trigonal As2C5N3P10Ti20 in P-3m1, No. 164 by ML-r2SCAN meta-GGA → resistivity ρ at 300 K 55 uOhm cm